Approximate values from a learned model for known or invented materials (not simulated directly)

(120)-oriented Hf₆OSnY surface in No. 31 by ML-DFT-r2SCAN → γ_surf 1.72 J m⁻²
C7H5CuN6S in P21/c, (001) surface by ML-r²SCAN+rVV10 → γ_surf 0.20 J m⁻²
(010)-oriented Cr₃MnV₆ surface in No. 11 by ML-DFT-r2SCAN → γ_surf 2.49 J m⁻²
Sc2HfRh3 in Cmmm, (151) surface by ML-DFT-r2SCAN → γ_surf 1.65 J m⁻²
(001)-oriented BiCa₂LaO₆ surface in No. 14 by ML-DFT-r2SCAN → γ_surf 1.01 J m⁻²
As2Te3 in C2/c, (310) surface by ML-DFT-r2SCAN → γ_surf 0.14 J m⁻²
Rb2Ca2(SO4)3 in P213, (201) surface by ML-DFT-r2SCAN → γ_surf 0.51 J m⁻²
(0001)-oriented AgBa₆PdPt₂ surface in No. 146 by ML-DFT-r2SCAN → γ_surf 0.35 J m⁻²